Machine-learning estimates, not calculations

crystal  symmetry  case  theory  remark  result
α-Al2O3  R-3c  nearest-neighbor pair of a Co_i interstitial and substitutional N on the O sublattice  estimated HSE06  shallow levels aren't counted  position of the +1/0 level above the VBM 4.3 eV
CoSi2  Fm-3m  vacancy-assisted Cu on Si sites (with V_Si), fluorite-type  estimated r2SCAN  -  migration enthalpy 1.68 eV
diamond (C)  -  Ge_C-V_C pair  ML-predicted HSE06  -  reaction energy gain for Ge_C(0) + v_C(+1) → Ge_C–v_C(+1) 5.86 eV
β-Ga2O3  -  Al on the Ga site paired with a Co_i interstitial  ML-predicted HSE06  -  binding energy of the neutral pair -0.04 eV
wurtzite AlN  -  Nb at a site normally held by Al adjacent to the Se-on-N substitution  ML-predicted HSE06  -  reaction energy gain for Nb_Al(+2) + Se_N(+1) → Nb_Al–Se_N(+3) -1.02 eV
cubic Y2O3  Ia-3  Zn occupying one Y site directly beside B at a site normally held by Y  ML-HSE06  -  defect-pair binding energy for B_Y(+1) + Zn_Y(+1) → B_Y–Zn_Y(+2) 0.95 eV
wurtzite ZnO  -  nearest-neighbour configuration of B occupying one Zn site and the Re-on-Zn substitution  estimated HSE06  -  binding energy (positive if they attract) (Fermi level at the conduction band's bottom) -0.24 eV
HfO2  Pca21  Mg atom occupying a Hf site next to an O_i interstitial  ML-estimated HSE06  shallow levels aren't counted  E(0/-2) − E_VBM 1.66 eV
wurtzite GaN  -  P at a site normally held by Ga in the first coordination shell of an extra Ga atom between lattice sites  estimated HSE06  -  binding energy for all-neutral constituents 2.38 eV
SnO2  -  Co(i), q = +1, rutile  ML-HSE06  -  hopping barrier for long-range diffusion 0.44 eV
3C-SiC  -  complex of a Ge atom occupying a Si site and substitutional Sn on the Si sublattice  estimated HSE06  -  neutral complex dissociation energy -0.1 eV
hexagonal BN  -  Y_B-C_i complex  estimated HSE06  shallow levels aren't counted  E(+1/0) − E_VBM 2.07 eV
diamond cubic Si  Fd-3m  Fe_i interstitial paired with a H_i interstitial  ML-estimated HSE06  -  pair binding energy at total charge 0 1.53 eV
zinc-blende InP  -  Ca-on-In substitution with the V_In defect as its nearest neighbour  ML-HSE06  -  binding energy, neutral complex from neutral partners 1.42 eV
Cu2O  Pn-3m  first-neighbour pair formed by a single Ti atom replacing Cu and In at a site normally held by Cu  ML-HSE06  -  binding energy (positive if they attract) (In_Cu(+1) + Ti_Cu(+1) → In_Cu–Ti_Cu(+2)) -0.4 eV
α-quartz SiO2  -  nearest-neighbor pair of a copper interstitial and a Be_Si substitution  estimated HSE06  -  complex binding energy with E_F at the conduction band's bottom -0.51 eV
Si3N4  -  B_int^+3, β-phase  surrogate r2SCAN  -  migration barrier 0.56 eV
alpha-quartz GeO2  -  H_i interstitial next to a Mn interstitial  ML-HSE06  shallow levels aren't counted  position of the +1/0 level above the VBM 3.89 eV
CdTe  -  mobile interstitial Ti in the +1 charge state, zinc-blende  estimated HSE06  -  hopping barrier for long-range diffusion 1.04 eV
rutile TiO2  -  +2 state of the interstitial Fe atom  surrogate HSE06  -  migration energy 1.61 eV
WS2  P63/mmc  +2 state of interstitially diffusing Sn, bulk 2H  ML-r2SCAN  -  hopping barrier for long-range diffusion 1.44 eV
diamond-cubic Ge  Fd-3m  K_Ge substitutional defect in the first coordination shell of substitutional In on the Ge site  ML-HSE06  -  E_B (neutral) 1.15 eV
rhombohedral LiTaO3  -  diffusing Ru interstitials in the 0 charge state  estimated HSE06  -  migration barrier 1.28 eV
Hf0.5Zr0.5O2 in hafnia's polar orthorhombic form, with Hf and Zr in alternate (001) planes  -  interstitial Cr atom with charge 0  ML-predicted r2SCAN  -  hopping barrier for long-range diffusion 1.94 eV
zinc-blende GaAs  -  Mg substituting for Ga with Mg at a site normally held by Ga as its nearest neighbour  estimated HSE06  -  E_B (neutral) -0.05 eV
zinc-blende SiGe  -  S substituting for Ge and one P atom in place of a host Si atom side by side, an ordered alloy  estimated HSE06  -  complex binding energy for total charge 0 1.12 eV
MgO  Fm-3m  Mg monovacancy adjacent to Ba on the Mg sublattice  ML-estimated HSE06  -  equilibrium binding energy at the valence band's top 1.63 eV
orthorhombic Si2N2O  -  Mn_i(+3)  ML-predicted HSE06  -  migration barrier 0.55 eV
InGaZnO4  P2/m  substitutional Sc on the In site and the H interstitial on neighbouring sites, an ordered alloy  ML-predicted HSE06  -  binding energy of the complex formed via Sc_In(0) + H_i(+1) → Sc_In–H_i(+1) 0.19 eV
m-ZrO2  -  P_O substitution next to an antimony atom occupying a zirconium site  surrogate HSE06  -  binding energy for P_O(+7) + Sb_Zr(+1) → P_O–Sb_Zr(+8) -1.2 eV
CuAu-I ordered InGaAs2  P-4m2  1NN complex of a single Ag atom replacing Ga with the As_In substitutional defect, an ordered alloy  surrogate HSE06  shallow levels aren't counted  +1/0 thermodynamic level below the CBM 0.55 eV
fluorite CaF2  -  Li_Ca-V_Ca complex  estimated HSE06  -  energy released by the reaction Li_Ca(0) + v_Ca(0) → Li_Ca–v_Ca(0) 1.05 eV